Q: What does ML-r2SCAN+U give for tetragonal Cu₂CaK₄O₄ (space group P4₁2₁2)?
A: The mean sound speed is 2.52 km/s.

Q: What does ML-r2SCAN+rVV10 shifted to the HSE06 gap give for AgInSe2 (space group P-421m)?
A: The predicted onset above band gap is 0.052 eV.

Q: What does ML-r²SCAN give for orthorhombic ZnBiLaO₄ (space group Pca2₁)?
A: The r2SCAN gap without the coupling is 2.59 eV.

Task: estimate the ML-r2SCAN+U result for Pb3Cu8ZnO8 (space group C2).
Answer: mean phonon frequency 258 cm-1

Task: estimate the ML-r²SCAN result for tetragonal Au₄Ag₃ (space group I4/mmm).
Answer: lowest plasma frequency 7.52 eV

Q: What does ML-r2SCAN with HSE06 band edges give for substitutional Mn on the Hf site (Mn(Hf)) in tetragonal ordered Hf₀.₇₅Ti₀.₂₅O₂ (space group I4̄2m) (at the chemical potential limit most favorable to the defect) (remark: further charges may be stable)?
A: The formation energy with Fermi level at valence band top (charge 0) is 1.13 eV.

Q: What does ML-r2SCAN+U give for triclinic Mn₄HfSiH₁₆ (space group P1̄)?
A: The Poisson ratio is 0.235.

Task: estimate the ML-r2SCAN+rVV10 shifted to the HSE06 gap result for monoclinic C₁₆H₁₄CaN₂O₄ (space group C2/c).
Answer: onset of direct absorption at 1 per μm 4.02 eV